# Learned estimates of DFT results for possibly hypothetical materials (not simulated directly)

* amorphous Ge11Ga13Te76: ML-r2SCAN+D3 (remark: a learned potential made the glass) formation energy 0.0 eV/atom
* a-Si0.73Al0.18Ta0.09O1.08N0.58: ML-DFT (r2SCAN) (remark: a learned potential made the glass) formation energy -2.2 eV/atom
* a-Ge22Si13Sb12Se34S19 (at.%): ML-r2SCAN+D3 (remark: a learned potential made the glass) formation energy -0.3 eV/atom
* a-Y0.6Mg0.33Al0.07O0.84N0.33: ML-DFT (r2SCAN) (remark: a learned potential made the glass) formation energy -2.6 eV/atom
* amorphous Si14As11S66Se9: ML-r2SCAN+D3 (remark: a learned potential made the glass) formation energy -0.2 eV/atom
* a-Ge10Si7Sb20Te63 (at.%): ML-r2SCAN+D3 (remark: a learned potential made the glass) formation energy 0.0 eV/atom
* amorphous Ge36Ga16Se48: ML-r2SCAN+D3 (remark: a learned potential made the glass) formation energy -0.2 eV/atom
* a-Ga25As26Te49 (at.%): ML-r2SCAN+D3 (remark: a learned potential made the glass) formation energy -0.1 eV/atom
* a-Si35Te27S38 (at.%): ML-r2SCAN+D3 (remark: a learned potential made the glass) formation energy -0.3 eV/atom
* amorphous Ge19Sb12Se69: ML-r2SCAN+D3 (remark: a learned potential made the glass) formation energy -0.2 eV/atom
* amorphous Si42La37Y21 oxide: ML-DFT (r2SCAN) (remark: a learned potential made the glass) formation energy -3.5 eV/atom
* a-Si16As29S55 (at.%): ML-r2SCAN+D3 (remark: a learned potential made the glass) formation energy -0.3 eV/atom
* amorphous As10Ge13Se77: ML-r2SCAN+D3 (remark: a learned potential made the glass) formation energy -0.1 eV/atom
* a-Si0.46La0.33Al0.21O0.88N0.56: ML-DFT (r2SCAN) (remark: a learned potential made the glass) formation energy -2.5 eV/atom
* amorphous Si48La39Y13 oxide: ML-DFT (r2SCAN) (remark: a learned potential made the glass) formation energy -3.4 eV/atom
* amorphous Ga60La32Y8 oxynitride with 22% N: ML-DFT (r2SCAN) (remark: a learned potential made the glass) formation energy -2.4 eV/atom
* a-Si0.5Ta0.33Al0.17O1.41N0.45: ML-DFT (r2SCAN) (remark: a learned potential made the glass) formation energy -2.4 eV/atom
* a-Zn0.66Ta0.18Al0.16O0.82N0.35: ML-DFT (r2SCAN) (remark: a learned potential made the glass) formation energy -1.8 eV/atom
* amorphous Si86Sc14 oxynitride with 13% N: ML-DFT (r2SCAN) (remark: a learned potential made the glass) formation energy -2.7 eV/atom
* a-Al0.74Si0.24Y0.02O0.81N0.54: ML-DFT (r2SCAN) (remark: a learned potential made the glass) formation energy -2.3 eV/atom
* amorphous Ta51Si36Al13 oxynitride with 20% N: ML-DFT (r2SCAN) (remark: a learned potential made the glass) formation energy -2.5 eV/atom
* a-Ga8Ge17Se75 (at.%): ML-r2SCAN+D3 (remark: a learned potential made the glass) formation energy -0.2 eV/atom
* a-(La2O3)0.355(SiO2)0.582(Al2O3)0.064: ML-DFT (r2SCAN) (remark: a learned potential made the glass) formation energy -3.4 eV/atom
* a-Sc0.55Si0.45O1.11N0.41: ML-DFT (r2SCAN) (remark: a learned potential made the glass) formation energy -2.8 eV/atom